ML estimates for real and hypothetical materials (not first-principles results)

Calculations on Ca2AlVO6 in R-3m with ML-DFT (r2SCAN) yield an electronic contribution to the dielectric constant of 5.27. With ML-hybrid DFT (HSE06), we obtain for FeI<sub>2</sub>F<sub>12</sub> in P-3 an electronic contribution to the dielectric constant of 2.38. With ML-DFT (r2SCAN), we obtain for Ba<sub>3</sub>ZnRu<sub>2</sub>O<sub>9</sub> in P6<sub>3</sub>/mmc an electronic contribution to the dielectric constant of 5.87. With ML-DFT (r2SCAN), we obtain for Au<sub>3</sub>NbTe<sub>4</sub> in Fmm2 an electronic contribution to the dielectric constant of 12.2. Calculations on BaHf3HO7 in Pmmn with ML-r²SCANh yield an electronic contribution to the dielectric constant of 4.05. With ML-hybrid DFT (HSE06), we obtain for YScTe<sub>3</sub> in R-3 an electronic contribution to the dielectric constant of 8.9. Calculations on Cs<sub>2</sub>MnP<sub>4</sub>O<sub>12</sub> in P2<sub>1</sub>/c with ML-HSE06, on the structure from r²SCAN+U yield an electronic contribution to the dielectric constant of 2.38. Calculations on K<sub>3</sub>Na<sub>2</sub>NpO<sub>6</sub> in C2/m with ML-DFT (r2SCAN) yield an electronic dielectric permittivity ε<sub>el</sub> (r2SCAN meta-GGA) of 3.24. Calculations on Ba3V2O8 in R-3m with ML-hybrid DFT (HSE06) yield an electronic contribution to the dielectric constant of 3.52. Calculations on Mg<sub>9</sub>Cd<sub>2</sub>Sn<sub>6</sub>HgSe<sub>24</sub> in C2/m with ML-hybrid DFT (HSE06) yield an electronic contribution to the dielectric constant of 7.33. Calculations on Sr<sub>2</sub>YGaCr<sub>2</sub>O<sub>7</sub> in Ima2 with ML-hybrid DFT (HSE06) yield an electronic contribution to the dielectric constant of 4.19. With ML-hybrid DFT (HSE06), we obtain for Sb<sub>2</sub>POF<sub>13</sub> in P2<sub>1</sub>/c an electronic contribution to the dielectric constant of 1.95. With ML-DFT (r2SCAN), we obtain for CdGa<sub>2</sub>RuN<sub>2</sub>O<sub>11</sub> in Fd-3m an electronic contribution to the dielectric constant of 4.83. Calculations on Sr2FeScO5 in Ima2 with ML-r²SCAN+U and HSE06 yield an electronic contribution to the dielectric constant of 3.92. With ML-hybrid DFT (HSE06), we obtain for Ca3CePuThP6 in R3 an electronic contribution to the dielectric constant of 12.0. Calculations on BaSrTe<sub>3</sub> in C2/m with ML-r²SCAN and r²SCAN+rVV10 yield an electronic contribution to the dielectric constant of 6.90.